According to ML-DFT-r2SCAN, a Ti3Cu4/O-terminated diamond(110) Schottky junction has an interface energy of -4.14 J/m².
According to ML-DFT-r2SCAN, Sn on c-BN(001) has an interface energy of 4.62 J/m².
According to ML-DFT-r2SCAN, a TaPd3/Si(110) Schottky junction, with Al segregation has an interface energy of 0.09 J/m².
According to ML-DFT-r2SCAN, a Ru2Si/InAlAs2(001) Schottky junction has an interface energy of 1.11 J/m².
At the ML-DFT-r2SCAN level, a ZrCr2/BeTe(001) Schottky junction shows an interface energy of 0.44 J/m².
At the ML-DFT-r2SCAN level, a MoSi2/F-terminated diamond(110) Schottky junction shows an interface energy of -2.56 J/m².
At the ML-DFT-r2SCAN level, a WC/InAlP2(001) Schottky junction shows an interface energy of 2.26 J/m².
At the ML-DFT-r2SCAN level, a La2Sn5/InP(110) Schottky junction shows an interface energy of 0.07 J/m².
At the ML-DFT-r2SCAN level, ScNiSi on GaAs(001) shows an interface energy of 0.33 J/m².
At the ML-DFT-r2SCAN level, a CuZn/CdTe(110) Schottky junction shows an interface energy of 0.90 J/m².
At the ML-DFT-r2SCAN level, RuO2 on Ga2AsSb(001) shows an interface energy of -1.81 J/m².
According to ML-DFT-r2SCAN, RhSi on In2AsP(001) has an interface energy of 1.16 J/m².
According to ML-DFT-r2SCAN, an Y5Si3/ZnO(0001) Schottky junction has an interface energy of -4.74 J/m².
At the ML-DFT-r2SCAN level, a Ti4P3/InAlP2(001) Schottky junction shows an interface energy of 0.62 J/m².
At the ML-DFT-r2SCAN level, an YGa6/GaSb(110) Schottky junction shows an interface energy of 0.29 J/m².
At the ML-DFT-r2SCAN level, a V2B3/BeTe(001) Schottky junction shows an interface energy of 2.18 J/m².
According to ML-DFT-r2SCAN, a PdTe/diamond(100) Schottky junction has an interface energy of 4.30 J/m².
According to ML-DFT-r2SCAN, MoIr on ZnTe(110) has an interface energy of 1.54 J/m².
According to ML-DFT-r2SCAN, ZrSi on SiGe(001) has an interface energy of 1.44 J/m².
At the ML-DFT-r2SCAN level, a Ti2Pd/AlSb(001) Schottky junction shows an interface energy of 0.49 J/m².
At the ML-DFT-r2SCAN level, Nb5Si3 on GaN(000-1) shows an interface energy of 1.93 J/m².
At the ML-DFT-r2SCAN level, an Y3Au2/AlGaAs2(001) Schottky junction shows an interface energy of -1.16 J/m².
At the ML-DFT-r2SCAN level, ZrB12 on Ge(001) shows an interface energy of 1.51 J/m².
At the ML-DFT-r2SCAN level, a Pt3Si/4H-SiC(0001) Schottky junction shows an interface energy of 0.50 J/m².